Machine-learned estimates follow: all values approximate what the named method would give, and none is a calculation or measurement. Some random noise has been added.

At the ML-predicted r2SCAN meta-GGA level, the work of separation after relaxation for an overlayer of Au(111) on Nb-terminated NbB2(0001) with B at 1/4 monolayer coverage at the buried interface (remark: not checked against measurements) is about 3.57 J m-2.
For the interface between Tl(0001) and Si2N2O(110) containing 5.9 atoms of B per square nanometre (remark: not checked against measurements), ML-predicted r2SCAN meta-GGA gives the relaxed work of separation (cost per unit area of detaching the film, with the impurity on the more favourable face) as 0.9 J m-2.
The short answer is that the ML-predicted HSE06 hybrid DFT pair binding energy for the Cr adatom adjacent to a single Ta atom replacing W in ML WSe2 (remark: all defects neutral) is 1.8 eV.
Question: For a defect pair of substitutional gallium on the molybdenum site and substitutional bromine on the sulfur site (GaMo–BrS) in 2H-MoS$_2$, what is the pairing energy (neutral pair from neutral constituents, energy released on pairing) in ML-predicted HSE06 hybrid DFT? Answer: 1.6 eV.
The value we adopt for the ML-predicted HSE06 hybrid DFT complex binding energy (> 0 is attractive) for neutral pair from neutral constituents of the (Mg(Si) + Ag(i)) complex in Si is about 1.98 eV.
With the ML-predicted HSE06 hybrid DFT functional, the binding energy for neutral pair from neutral constituents (positive means attraction) for the strontium-boron pair (Sr_Si–B_i) in diamond cubic silicon works out to 3.60 eV.
For Hf-terminated HfB2(0001) coated with K(110), with H at 10.9 atoms per nm² at the boundary (remark: not checked against measurements), the film-substrate work of separation (including relaxation, with the impurity remaining on the surface where it is more stable) expected from ML-predicted r2SCAN meta-GGA is 0.4 J m-2.
[ML-predicted r2SCAN meta-GGA] The segregation energy (best interface site versus semiconductor bulk, negative values favour pile-up) for Mg on a host lattice site at the Si(111) face beneath a layer of Ta5Si3 (remark: an idealized interface) is about -2.8 eV.
The ML-predicted r²SCAN+rVV10 impurity-modified work of separation for a layer of Pt(111) on a substrate of LaInO3(001) with an amount of Si equivalent to 3/4 ML sandwiched between them (remark: this method failed a lab check: a work of adhesion's change between two substrates) is 2.2 J m-2.
At the ML-predicted HSE06 hybrid DFT level, the incremental binding energy (separate cluster and interstitial minus the combined complex, all neutral) for one W atom in an interstitial position added to a cluster of three As substituted next to a vacancy in Si-I is 2.0 eV.
Here the total association energy (energy released when the vacancy and all dopants come together, all species neutral) for a vacant site bordered by three Mg and one S in substitutional positions in diamond cubic elemental silicon (No. 227) is given by ML-predicted HSE06 hybrid DFT as about 7.2 eV.
What does ML-predicted r²SCAN+rVV10 give for the relaxed separation energy per unit area of Al(111) deposited over S at 13.0 atoms per nm² on AlN(10-10) (remark: this method failed its lab check)? about 1.24 J m-2.
With ML-predicted r2SCAN meta-GGA, the segregation energy (final minus initial energy as the dopant leaves the semiconductor interior for the best interface site) for an extra Li atom between lattice sites at the plane of contact between ScGa2 and Si(100) (remark: an idealized interface) is -0.6 eV.
The ML-predicted HSE06 hybrid DFT binding energy Eb (energy cost of separating the pair) for neutral pair from neutral constituents for the germanium-manganese pair (Ge_{Ga}–Mn_{Ga}) in alpha-GaN is about 0.6 eV.
Within the ML-predicted HSE06 hybrid DFT approximation, the E_bind for neutral defects (isolated defects minus complex) for a defect pair of O-site S and vanadium in an interstitial position in tetragonal germania takes the value about 0.6 eV.
For a system consisting of an extra Zr atom between lattice sites placed at the Hf5Ge3-on-Si(100) interface (remark: an idealized interface), the ML-predicted r2SCAN meta-GGA best-site segregation energy is -4.2 eV.
